Surrogate-model predictions

Rh6YAs4 (No. 187)
functional: ML-r2SCAN
reflectivity for light of wavelength 550 nm: 50.6 %

BaAgInSn2 (I-4m2)
functional: ML-r2SCAN
reflectivity for light of wavelength 550 nm: 56.5 %

LiNi2 (Fd-3m)
functional: ML-r2SCAN
reflectivity for light of wavelength 550 nm: 65.0 %

ZnCuRu2Nd4 (No. 166)
functional: ML-r2SCAN
reflectivity for light of wavelength 550 nm: 54.9 %

SnIn2AgLa (No. 44)
functional: ML-r2SCAN
reflectivity for light of wavelength 550 nm: 58.0 %

ZrNi2Cu (Pmmn)
functional: ML-r2SCAN
reflectivity for light of wavelength 550 nm: 55.0 %

GaMg7 (No. 225)
functional: ML-r2SCAN
reflectivity for light of wavelength 550 nm: 88.1 %

AuWGa3Zn2Hf7 (No. 65)
functional: ML-r2SCAN
reflectivity for light of wavelength 550 nm: 52.2 %

YIn (R-3m)
functional: ML-r²SCAN+rVV10
reflectivity for light of wavelength 550 nm: 56.5 %

Hf4Fe5Te (No. 12)
functional: ML-r2SCAN
reflectivity for light of wavelength 550 nm: 50.5 %

Ta6Tm15Se3S22 (No. 174)
functional: ML-r2SCAN
reflectivity for light of wavelength 550 nm: 37.1 %

Zr3ScAl8 (R3m)
functional: ML-r2SCAN
reflectivity for light of wavelength 550 nm: 59.9 %